Output of a DFT surrogate for known or invented materials:

TiIr/InAs(110) contact; ML-r²SCAN; interfacial energy γ 0.7 J m-2
Ti2Ga/GaSb(110) contact; ML-r²SCAN; interfacial energy γ 0.8 J m-2
Cu2Sb/β-Ga2O3(001) contact; ML-r²SCAN; interfacial energy γ 1.4 J m-2
Hf3Rh5/GaAs(100) contact; ML-r²SCAN; interfacial energy γ 0.9 J m-2
ZrZn/β-Ga2O3(001) contact; ML-r²SCAN; interfacial energy γ -2.6 J m-2
NiSi2/AlGaN2(000-1) contact; ML-r²SCAN; interfacial energy γ 1.1 J m-2
VB/Ge(100) contact; ML-r²SCAN; interfacial energy γ 2.2 J m-2
V3Rh/GaN(0001) contact; ML-r²SCAN; interfacial energy γ 1.1 J m-2
Au3Cu on H-terminated diamond(001); ML-r²SCAN; interfacial energy γ 1.0 J m-2
IrGa/diamond(110) contact; ML-r²SCAN; interfacial energy γ 3.7 J m-2
YAu/AlGaN2(10-10) contact; ML-r²SCAN; interfacial energy γ -0.3 J m-2
HfNi2Si2 on GaAs(001); ML-r²SCAN; interfacial energy γ 1.1 J m-2
TiB2 on Cd2SeTe(001); ML-r²SCAN; interfacial energy γ 2.0 J m-2
TaPt3 on AlSb(001); ML-r²SCAN; interfacial energy γ 0.1 J m-2
Nb3Ir/Ge(100) contact; ML-r²SCAN; interfacial energy γ 0.9 J m-2
Ag3In/O-terminated diamond(100) contact; ML-r²SCAN; interfacial energy γ -1.6 J m-2